{"formula": "La2O3", "sg": "C2/m", "case": "(20-1)-oriented surface", "xc": "ML-r2SCAN", "specific surface energy [J m⁻²]": 0.78}
{"formula": "Be2Sr7Sb2S6", "sg": "P-3m1", "case": "(10-18)-oriented surface", "xc": "ML-r²SCAN+rVV10", "specific surface energy [J m⁻²]": 0.66}